Estimates, from a fitted model

# ML-estimated formation enthalpy [eV per atom]; ML-estimated volume per atom [Å³]
Y2Pd8Pb: -0.69, 17.14
Mo<sub>3</sub>Nd<sub>2</sub>CaO<sub>11</sub>: -2.78, 13.30
Mn<sub>5</sub>CrO<sub>8</sub>: -2.12, 10.78
Ce<sub>3</sub>Sb<sub>4</sub> (space group I-43d, No. 220): -1.13, 29.9
NbCs<sub>2</sub>Cl<sub>6</sub>: -1.97, 30.4
Nd<sub>5</sub>Ho<sub>3</sub>O<sub>12</sub>: -3.79, 15.51
Co<sub>3</sub>Al: -0.25, 11.65
Cr7Cd3: 0.16, 14.81
NbAl<sub>1.13</sub>Fe<sub>0.87</sub> (space group P6<sub>3</sub>/mmc, No. 194): -0.35, 14.67
Ti<sub>2</sub>Eu<sub>2</sub>Te<sub>7</sub>: -1.13, 29.4
CIBr: 0.28, 30.2
CuYb<sub>2</sub>: -0.17, 28.0
MgCsH<sub>2</sub>I<sub>5</sub>: -0.95, 35.6
YbGe3: -0.45, 19.58
Cs<sub>2</sub>SiBi<sub>3</sub>F<sub>15</sub>: -2.76, 17.02
FeZn3: -0.04, 13.52
KBa3Sc4S6F7: -3.16, 19.63
Mn<sub>3</sub>Ba<sub>2</sub>H<sub>10</sub>: -0.37, 12.16
SnH<sub>2</sub>: 0.20, 16.87
Ce<sub>0.9</sub>Yb<sub>0.1</sub>Te<sub>1.95</sub>: -1.47, 30.9
matlockite-type CeBrO: -3.29, 21.3
xenotime-type ErAsO<sub>4</sub>: -2.72, 12.84
AgNa2ClO: -1.42, 18.14
TlNaCl<sub>4</sub>: -1.24, 28.3